Neural-network predictions (not simulated directly):

Task: estimate the ML-r2SCAN+rVV10 result for Ta2TiS6 [C2/m, no. 12].
Answer: vm 2.47 km s⁻¹

Task: estimate the ML-r2SCAN meta-GGA result for FeCu2InC [P4/mmm, no. 123].
Answer: vm 3.24 km s⁻¹

Q: What does ML-r2SCAN+U give for Ba2FeIrRh6 [P-3m1, no. 164]?
A: The vm is 2.31 km s⁻¹.

Task: estimate the ML-r2SCAN+U result for MnFe4NiF16 [P21/c].
Answer: vm 3.50 km s⁻¹

Q: What does ML-r2SCAN meta-GGA give for CrGeNbS5 [P-1]?
A: The vm is 2.62 km s⁻¹.

Task: estimate the ML-r2SCAN meta-GGA result for La2Ti8S3N5 [P312, no. 149].
Answer: vm 4.60 km s⁻¹

Task: estimate the ML-r2SCAN meta-GGA result for Y3Ag2Au4 [C2/m].
Answer: vm 1.63 km s⁻¹

Q: What does ML-r2SCAN meta-GGA give for Lu2ScAlO6 [R3]?
A: The vm is 3.81 km s⁻¹.

Task: estimate the ML-r2SCAN+U result for Cr2(PO4)3 [R-3c, no. 167].
Answer: vm 4.43 km s⁻¹

Q: What does ML-r2SCAN+rVV10 give for Sm3TiSb5 [P63/mcm, no. 193]?
A: The vm is 2.46 km s⁻¹.

Q: What does ML-r2SCAN meta-GGA give for Sr2Ni3SiSn4 [P-4m2, no. 115]?
A: The vm is 2.40 km s⁻¹.

Q: What does ML-r2SCAN+rVV10 give for CaEr2Cd7S18 [P2]?
A: The vm is 2.61 km s⁻¹.

Task: estimate the ML-r2SCAN meta-GGA result for Ca2Y2Fe3MoPt3 [P1, no. 1].
Answer: vm 2.29 km s⁻¹

Q: What does ML-r2SCAN meta-GGA give for LaBiTeO6 [P-31c, no. 163]?
A: The vm is 2.93 km s⁻¹.

Q: What does ML-r2SCAN meta-GGA give for V2Mo3Cr4 [P-3m1, no. 164]?
A: The vm is 3.92 km s⁻¹.

Task: estimate the ML-r2SCAN meta-GGA result for Ti3Ni5 [Pbam, no. 55].
Answer: vm 3.08 km s⁻¹

Task: estimate the ML-r2SCAN+rVV10 result for Ba4Ra6Ag5Sb5Se20 [Cm, no. 8].
Answer: vm 1.87 km s⁻¹

Q: What does ML-r2SCAN meta-GGA give for Cu6PdIn2 [P-62m, no. 189]?
A: The vm is 2.03 km s⁻¹.

Q: What does ML-r2SCAN meta-GGA give for Ti5ReIr2 [P-4m2]?
A: The vm is 2.76 km s⁻¹.

Task: estimate the ML-r2SCAN meta-GGA result for Cs6W2O9 [Fm-3m, no. 225].
Answer: vm 1.34 km s⁻¹

Q: What does ML-r2SCAN meta-GGA give for sodium orthophosphate [C2/c, no. 15]?
A: The vm is 3.81 km s⁻¹.

Task: estimate the ML-r2SCAN meta-GGA result for Ga5Si [P4/mmm, no. 123].
Answer: vm 1.46 km s⁻¹

Q: What does ML-r2SCAN meta-GGA give for Ir3Mn2Ga2 [R-3m, no. 166]?
A: The vm is 2.60 km s⁻¹.

Q: What does ML-r2SCAN meta-GGA give for Ca2Ag2AsP [Pmc21]?
A: The vm is 2.87 km s⁻¹.

Q: What does ML-r2SCAN meta-GGA give for Ca6Rh2Co [P42/mnm, no. 136]?
A: The vm is 2.54 km s⁻¹.

Task: estimate the ML-r2SCAN+rVV10 result for Sr8H6Cl2O4 [C2221, no. 20].
Answer: vm 3.06 km s⁻¹

Q: What does ML-r2SCAN meta-GGA give for NiCu4 [I4/m, no. 87]?
A: The vm is 2.92 km s⁻¹.

Q: What does ML-r2SCAN+rVV10 give for NaHg6Zn [Pbca, no. 61]?
A: The vm is 1.090 km s⁻¹.

Task: estimate the ML-r2SCAN meta-GGA result for TiNbCo2 [P4/mmm, no. 123].
Answer: vm 3.60 km s⁻¹

Q: What does ML-r2SCAN+U give for KUO3 [Pnma, no. 62]?
A: The vm is 3.21 km s⁻¹.

Q: What does ML-r2SCAN meta-GGA give for ordered Ba0.5Ca0.5Ga [Amm2, no. 38]?
A: The vm is 2.10 km s⁻¹.

Q: What does ML-r2SCAN+rVV10 give for ordered GaSb0.25P0.75 [C222, no. 21]?
A: The vm is 3.64 km s⁻¹.